{"formula": "C9H15ClN2O3", "sg": "P21", "case": "N migration by the interstitial mechanism, charge: 2, path: the easiest", "xc": "ML-HSE06 on a learned potential's paths", "barrier height for migration [eV]": 0.7}